Machine-learned estimates follow: all values approximate what the named method would give, and none is a calculation or measurement. Some random noise has been added.

The value we adopt for the estimated r2SCAN work of separation (relaxed separated slabs minus the joined interface, per unit area, with the impurity on its preferred side) of Al(111) on MoSi2(001) (molybdenum disilicide structure) with F at a dose of 7.3e14 cm^-2 trapped beneath the film (remark: not checked against measurements) is 0.73 J/m2.
Estimated segregation energy (minimum dopant energy over interface sites minus its energy within the semiconductor) for substitutional Sn at the junction of NiSi (MnP type) and Ge(111) (remark: an idealized interface) (estimated r2SCAN): -0.3 eV.
Within estimated HSE06, the binding energy (neutral pair relative to its separate neutral parts, positive if bound) for the 1NN complex of Ta substituting for Si with Ba occupying one Si site in silicon comes to 3.75 eV.
According to estimated r2SCAN, the relaxed adhesion energy (work per area to split the interface, minimized over which surface keeps the impurity) for Ir(111) on MgWO4(010) (wolframite structure) with H at 10.2 atoms per nm² between them (remark: not checked against measurements) equals 0.0 J/m2.
Next is Hf at an interstitial site at an interface site in the Co/Si(001) stack (remark: an idealized interface), where estimated r2SCAN puts the segregation energy at -3.6 eV.
With the estimated r2SCAN+rVV10 functional, the relaxed film-substrate work of separation for the Rh(111)/baddeleyite-type ZrO2(-111) interface after the addition of an amount of Al equivalent to 0.45 ML (remark: this method failed a lab check: a work of adhesion's change between two substrates) works out to 1.66 J/m².
At the estimated r2SCAN level, the segregation energy (negative when the best interface site is more stable than a site inside the semiconductor) for Ge substituting for Si at the plane of contact between Na (bcc) and Si(001) (remark: an idealized interface) is 0.1 eV.
At the estimated HSE06 level, the pair binding energy (neutral charge states, negative if unbound) for the Ru_i defect and substitutional Se on the S site in adjacent positions in the MoS2 (P63/mmc) lattice is about 0.3 eV.
Our estimated HSE06 estimate of the pair dissociation energy (energy needed to split the neutral pair into isolated neutral defects) for Cd occupying one Ge site in the first coordination shell of Te on the Ge sublattice in germanium is 2.0 eV.
For Ag(111) on SrO-ended SrTiO3(001) (cubic perovskite structure) with 1.2e15 Zr atoms per square centimetre between them (remark: this method failed a lab check: a work of adhesion's change between two substrates), the estimated r2SCAN+rVV10 relaxed work of separation is about 2.23 J/m2.
With the estimated HSE06 functional, the pair stabilization energy (energy saved by combining two neutral defects into a neutral complex) for the N vacancy with substitutional Ni on the B site as its nearest neighbour in BN (F-43m) works out to 4.5 eV.
Result for Ga on the Ge sublattice in the interfacial region of ZrSi/Ge(110) (remark: an idealized interface), estimated r2SCAN level, interface segregation energy (referenced to the dopant inside the semiconductor, negative if the best interface site attracts it): about -0.7 eV.
Turning to a defect pair in SiGe (F-43m) with a single F interstitial next to Nb at a site normally held by Ge, the estimated HSE06 neutral complex binding energy amounts to 2.04 eV.
For a system consisting of Os(0001) in contact with TiO2(100) (rutile structure) across an interface containing B at 10.3 atoms per nm² (remark: this method failed a lab check: a work of adhesion's change between two substrates), the estimated r2SCAN+rVV10 impurity-modified work of separation is 2.3 J/m2.
Estimated neutral complex binding energy for the Br_Ge substitutional defect as a nearest neighbour of Li at a site normally held by Ge in SiGe (estimated HSE06): 3.6 eV.
The estimated r2SCAN result for the bulk-to-interface segregation energy of the Se_Si substitutional defect at the Si(110) face beneath a layer of Mo3Si (A15) (remark: an idealized interface) is about -2.00 eV.
Next is a film of Ni(001) on N-ended TaN(11-21) (ε-TaN structure) with an amount of O equivalent to 1/4 ML at the interface (remark: this method has passed no lab check, and failed one on pairs that react), where estimated r2SCAN+rVV10 puts the relaxed work of separation at 2.1 J/m2.
